Surrogate-model predictions

estimated r²SCAN+rVV10 gives a Mn5Si3-type Y5Si3(10-10)/tetragonal PrOCl(001) stack (remark: this method failed a lab check: work of separation) a work of separation of 0.75 J/m².
estimated r²SCAN+rVV10 gives the tugarinovite-type MoO2(−101)–Pb(111) interface (remark: this method has passed no lab check, and failed one on pairs that react) a work of separation of 0.57 J/m².
estimated r²SCAN+rVV10 gives I41md NbP(001) on I4/mmm BaO2(001) (remark: this method failed a lab check: work of separation) a work of separation of 4.13 J/m².
estimated r²SCAN+rVV10 predicts that P4/mmm PdHg(101) on R-3m NaYS2(0001) (remark: this method failed a lab check: work of separation) has a work of separation of 0.44 J/m².
estimated r²SCAN+rVV10 predicts that a cubic BaNbO3(100)/marcasite-type CuSe2(010) stack has a work of separation of 1.4 J/m².
estimated r²SCAN+rVV10 gives an orthorhombic PtGeSe(010)/trigonal SrMg2As2(10-11) stack a work of separation of 0.6 J/m².
estimated r²SCAN+rVV10 predicts that a hexagonal Ru2B3(10-12)/rhombohedral CuInO2(01-12) stack (remark: this method failed a lab check: work of separation) has a work of separation of 1.77 J/m².
estimated r²SCAN+rVV10 predicts that a cubic Fe4N(100)/tetragonal CaMoO4(101) stack (remark: this method failed a lab check: work of separation) has a work of separation of 1.2 J/m².
estimated r²SCAN+rVV10 gives a tetragonal Sn(100)/D03 Fe3Al(110) stack a work of separation of 2.35 J/m².
estimated r²SCAN+rVV10 gives P-6m2 ZrTe(10-10) on Fm-3m ZrB12(100) a work of separation of 0.86 J/m².
estimated r²SCAN+rVV10 predicts that P63mc MoN(11-20) on Ibam SiS2(100) (remark: this method failed a lab check: work of separation) has a work of separation of 0.93 J/m².
estimated r²SCAN+rVV10 gives Pm-3m HoTl(111) on P-3m1 Co2AlSi2(0001) a work of separation of 2.61 J/m².
estimated r²SCAN+rVV10 gives a hcp Lu(0001)/rock-salt MgO(100) stack (remark: this method failed a lab check: work of separation) a work of separation of 1.12 J/m².
estimated r²SCAN+rVV10 gives AgMg(110) on ZrO2(−111) (baddeleyite structure) (remark: this method failed a lab check: a work of adhesion's change between two substrates) a work of separation of 0.82 J/m².